Approximate values from a learned model for materials that may not exist.

- GeTe(100) [Fm$\bar{3}$m]/KNdS$_2$(10$\bar{1}$4) [R$\bar{3}$m] junction: ML-r2SCAN+rVV10 with HSE06 band edges (remark: 4f levels left out) valence band discontinuity ΔE$_v$ (positive if higher in GeTe) 2.18 eV
- LaOF(001) [P4/nmm]/Te(10$\bar{1}$0) [P3$_1$21] junction: ML-r2SCAN+rVV10 with HSE06 band edges valence band discontinuity ΔE$_v$ (positive if higher in LaOF) -2.16 eV